Calculated results with some random noise added

* C in Fd-3m, Cl on interstitial sites, q = -1, diamond-cubic: approximate HSE06 (remark: The program warned of excitonic_instability at the lowest form or on the highest hop, so an electronic state may not be the lowest; At the highest saddle the closed shell isn't the lowest electronic state; If the spin changes on the way, to 2 unpaired electrons, the barrier in r2SCAN could be as low as 2.56 eV; If the spin changes on the way, to 2 unpaired electrons, the barrier in HSE06 could be as low as 2.89 eV) activation energy for migration (in all three dimensions) 3.08 eV
* Hf0.5Zr0.5O2 in hafnia's polar orthorhombic form, with Hf and Zr in alternate (001) planes, Mn on interstitial sites [+3], unpaired electrons: 4: approximate HSE06 energy barrier for diffusion (excluding formation) (along [1 0 0]) 2.3 eV
* LaAlO3, Pd(i)(+2), rhombohedral: approximate r2SCAN migration barrier (in all three dimensions) 3.51 eV
* MgO in Fm-3m, migration of interstitial Pt, rock-salt, charge +2: approximate HSE06 migration energy (in all three dimensions) 1.35 eV
* GaN in P63mc, +3 state of B in interstitial configuration, wurtzite: approximate r2SCAN rate-limiting migration barrier (within the (0 0 1) plane) 1.23 eV
* SiC, S on interstitial sites [0], 4H: approximate HSE06 long-range migration barrier (within the (0 0 1) plane) 1.61 eV
* GaAs in F-43m, interstitial Hf diffusion, zinc-blende, charge +2, unpaired electrons: 2: approximate HSE06 (remark: The search reached its limit of time before it had tried every likely hop, so a lower path is likelier than usual; If the spin changes on the way, to 0 unpaired electrons, the barrier in r2SCAN could be as low as 0.98 eV; If the spin changes on the way, to 0 unpaired electrons, the barrier in HSE06 could be as low as 1.01 eV) migration enthalpy (in all three dimensions) 1.86 eV
* HfO2 in Pca21, Si on interstitial sites with charge +4, polar orthorhombic: approximate r2SCAN migration barrier (along [0 0 1]) 1.51 eV